compound; space group; system; theory; remark; result
Na3SbO4; P2/c; -; ML-DFT (r2SCAN); -; electronic permittivity 3.00
KYI4; P2/c; (100) facet; ML-DFT (r2SCAN); -; ionization potential 6.59 eV
Y2ZrGeTe6; C2/m; Y on Ge's site; ML-hybrid DFT (HSE06); further charges may be stable; transition level above valence band (0/-1) 1.14 eV
Gd3InSnSeO10; P2_1; -; ML-r2SCAN and r2SCAN+rVV10; -; electronic permittivity 4.50